| compound | symmetry | theory | static dielectric constant |
|---|---|---|---|
| copper indium oxide CuInO2 | R-3m | ML-r2SCANh | 7.9 |
| FeGdO3 perovskite | - | ML-r2SCAN+U and HSE06 | 25.3 |
| CuSrSF | P4/nmm | ML-DFT (r2SCAN) | 12.4 |
| silver thulium sulfide AgTmS2 | R-3m | ML-DFT (r2SCAN) | 14.7 |
| manganese gallium fluoride Mn3Ga2F8 | C2/m | ML-r2SCAN+U+rVV10 and HSE06 | 7.4 |
| PtZnSeS2 | C2/m | ML-r2SCAN and r2SCAN+rVV10 | 14.0 |
| Cd3TeO5 | P-1 | ML-DFT (r2SCAN) | 18.3 |
| ordered Ba0.25Sr1.75HfO4 | P4_2/mcm | ML-r2SCAN0 | 22.1 |